Surrogate-model predictions

{"compound": "tetragonal WSi₂ (101)/monoclinic MoTe₂ (001)", "method": "ML-r²SCAN+rVV10", "work of separation [J/m²]": 0.63}
{"compound": "P-3m1 Ac2O3(0001) on Cmc21 Cs2Se3(110)", "method": "ML-r²SCAN+rVV10", "work of separation [J/m²]": 0.92}
{"compound": "cubic Fe (111)/orthorhombic Zr₂Se (010)", "method": "ML-r²SCAN+rVV10", "work of separation [J/m²]": 3.62}
{"compound": "hexagonal YCu₅ (0001)/trigonal Ti₂O (0001)", "method": "ML-r²SCAN+rVV10", "work of separation [J/m²]": 4.24}